NiNaH<sub>3</sub> in Pm-3m by ML-r²SCAN (remark: without LO-TO splitting) → highest zone-center phonon frequency 1399 cm-1
ZnCdTe (Zn content 6.25%)–CdMgTe (Cd content 31.25%) heterointerface, pseudomorphic on MgSe<sub>0.1875</sub>Te<sub>0.8125</sub>(110) by ML-HSE06 + SOC (remark: this method failed a lab check) → electron barrier from the first layer into the second 0.60 eV
Sc7TiNb2Co17Ir in F-43m, (110) surface by ML-r²SCAN → work function 3.89 eV
Al<sub>6</sub>AuNiY<sub>2</sub> in P4mm by ML-r²SCAN → bulk modulus 98 GPa
double-layer Sr<sub>2</sub>FeO<sub>3</sub>Br by ML-r2SCAN+rVV10 (remark: this method failed a lab check) → work of separation 0.324 J/m²
C<sub>26</sub>H<sub>24</sub>N<sub>6</sub>O<sub>8</sub> in P-1 by ML-r2SCAN+rVV10 → mean electron effective mass 8.3 m_e
amorphous As24Ba76 by ML-r2SCAN with HSE06's shift (remark: a learned potential made the glass; this method failed a lab check) → predicted Tauc gap 1.84 eV
amorphous Ge36Sb26Te38 by ML-r2SCAN+rVV10 (remark: a learned potential made the glass) → Young's modulus 30.9 GPa
Y<sub>5</sub>SiTe<sub>5</sub> in C2/m by ML-r²SCAN → shear modulus 34.2 GPa
a-Y<sub>0.8</sub>Ga<sub>0.2</sub>O<sub>1.5</sub>/1L WS<sub>2</sub> interface by ML-r2SCAN with hybrid band edges (remark: a learned potential made the glass; this method failed a lab check) → electron barrier 2.75 eV
P63/mmc Hf(10-10) on R-3m LaCuO2(01-12) by ML-r2SCAN+rVV10 with HSE06 band edges (remark: this method failed a lab check) → electron barrier 1.09 eV
YLaPTe in R3m by ML-r2SCAN+rVV10 → formation energy -1.84 eV/atom
LaN in F-43m, interstitial La by ML-r2SCAN with HSE06 band edges (remark: further charges may be stable) → transition level above valence band (+1/0) 2.00 eV
GdGe14Mo7At3 in P-3, germanium vacancy diffusion, path: the easiest by ML-HSE06 on a learned potential's paths → migration barrier 0.86 eV
Pnma Sr2Sn(100) on Fm-3m CdF2(110) by ML-r2SCAN+rVV10 with HSE06 band edges → valence offset (film less substrate) 5.21 eV
NaSnO<sub>5</sub>As in C2/c, substitutional Dy impurity at the Na site by ML-HSE06 (remark: further charges may be stable; 4f levels left out) → transition level above valence band (+1/0) 3.96 eV
Zn16TcSi15O48 in P1 by ML-r²SCAN → predicted band gap 1.72 eV
amorphous iron-boron alloy (62 at.% Fe and 38 at.% B) by ML-r²SCAN (remark: a learned potential made the glass) → density 6.98 g/cm³
Ga<sub>2</sub>N in P222<sub>1</sub> by ML-r²SCAN → formation energy -0.26 eV/atom
monolayer SnO on PtTe2 by ML-r2SCAN+rVV10 → unrelaxed work of separation 0.22 J/m²
Al<sub>2</sub>In<sub>4</sub>S in I-42d, (100) facet by ML-r²SCAN → surface energy 0.43 J/m2
TlLi2AsBr6 in #148 by ML-r2SCAN+rVV10 → formation energy -1.04 eV/atom
Zr<sub>2</sub>HfO<sub>6</sub> in P2<sub>1</sub>/c by ML-r²SCAN → mean electron effective mass 1.88 m_e
Pd(001) on top of ilmenite-structured ZnTiO<sub>3</sub>(10−14) by ML-r2SCAN+rVV10 with HSE06 band edges → electron barrier 1.86 eV